non-crystalline GaSeS (atomic ratio Ga:Se:S = 10:22:68) / ML-r²SCAN+rVV10 (remark: a learned potential made the glass) / energy of formation from the elements -0.06 eV/atom
amorphous Si4Se96 / ML-r²SCAN+rVV10 (remark: a learned potential made the glass) / energy of formation from the elements 0.04 eV/atom
non-crystalline BC (atomic ratio B:C = 2:98, ρ = 3.193 g/cm³) / ML-r²SCAN+rVV10 (remark: a learned potential made the glass) / energy of formation from the elements 0.57 eV/atom
a-CoFeB (atomic ratio Co:Fe:B = 37:34:29) / ML-r²SCAN (remark: a learned potential made the glass) / energy of formation from the elements -0.03 eV/atom
non-crystalline Ti–Ba–O–N (29.6 at.% Ti, 12.7 at.% Ba, 29.4 at.% O and 28.3 at.% N) / ML-r²SCAN+rVV10 (remark: a learned potential made the glass) / energy of formation from the elements -2.43 eV/atom
non-crystalline Si–Zr–Al–W–O–N (21.9 at.% Si, 6.2 at.% Zr, 3.8 at.% Al, 2.4 at.% W, 59.2 at.% O and 6.6 at.% N) / ML-r²SCAN+rVV10 (remark: a learned potential made the glass) / energy of formation from the elements -2.82 eV/atom
non-crystalline GeAsTeSe (atomic ratio Ge:As:Te:Se = 10:14:38:38) / ML-r²SCAN+rVV10 (remark: a learned potential made the glass) / energy of formation from the elements -0.01 eV/atom
non-crystalline In–Ge–O (28.1 at.% In, 9.9 at.% Ge and 62 at.% O) / ML-r²SCAN+rVV10 (remark: a learned potential made the glass) / energy of formation from the elements -1.78 eV/atom
non-crystalline Te–Ge–W–O (17.1 at.% Te, 7.5 at.% Ge, 6.5 at.% W and 68.8 at.% O) / ML-r²SCAN+rVV10 (remark: a learned potential made the glass) / energy of formation from the elements -1.53 eV/atom
a-FeNbB (atomic ratio Fe:Nb:B = 90:7:3) / ML-r²SCAN (remark: a learned potential made the glass) / energy of formation from the elements 0.13 eV/atom
amorphous Ge26Ga9Te54Se11 / ML-r²SCAN+rVV10 (remark: a learned potential made the glass) / energy of formation from the elements -0.07 eV/atom
amorphous Ge12Al20S38Te30 / ML-r²SCAN+rVV10 (remark: a learned potential made the glass) / energy of formation from the elements -0.51 eV/atom